Surrogate-model predictions

Ir(111) deposited on rock-salt NbN(100) by estimated r2SCAN+rVV10 → work of separation 3.89 J/m2
PrMg2(110) deposited on NaBr(100) by estimated r2SCAN+rVV10 (remark: this method failed a lab check: work of separation) → work of separation 0.43 J/m2
I4/m Zr5Te4(100) on F-43m BN(110) by estimated r2SCAN+rVV10 (remark: this method failed a lab check: work of separation) → work of separation 0.57 J/m2
Fm-3m Pd(100) on Pnma SnSe(100) by estimated r2SCAN+rVV10 (remark: this method failed a lab check: work of separation) → work of separation 2.02 J/m2
Ba5Ta4O15(0001) deposited on MnTiO3(01-12) by estimated r2SCAN+rVV10 → work of separation 0.82 J/m2
Pnnm Zr2Se(010) on R-3m MoB2(01-12) by estimated r2SCAN+rVV10 → work of separation 3.51 J/m2
hexagonal MoS2(0001) deposited on AlInN2(010) [wurtzite (10-10)] by estimated r2SCAN+rVV10 → work of separation 0.65 J/m2
KNdS2(0001) deposited on MgO(100) by estimated r2SCAN+rVV10 → work of separation 0.22 J/m2
Ba(110) on YF3(010) (β-YF3 structure) by estimated r2SCAN+rVV10 (remark: this method failed a lab check: a work of adhesion's change between two substrates) → work of separation 0.51 J/m2
MoGe2(101) deposited on ZrB2(11-20) by estimated r2SCAN+rVV10 → work of separation 3.84 J/m2
Ta2AlC(0001) deposited on Ti8C5(0001) by estimated r2SCAN+rVV10 → work of separation 6.29 J/m2
YIr2(100) deposited on ScRh3(110) by estimated r2SCAN+rVV10 → work of separation 3.99 J/m2
ZnF2(110) deposited on Cu2CdSnTe4(101) by estimated r2SCAN+rVV10 → work of separation 0.65 J/m2
I41/amd YSi2(101) on Pmn21 Cu3AsS4(010) by estimated r2SCAN+rVV10 (remark: this method failed a lab check: work of separation) → work of separation 2.35 J/m2
layered boron nitride-type BN(0001)/Cd(0001) interface by estimated r2SCAN+rVV10 (remark: this method failed its lab check) → work of separation 0.29 J/m2
Fm-3m Rb2Te(111) on R-3 Ba2BiSbO6(10-11) by estimated r2SCAN+rVV10 → work of separation 0.79 J/m2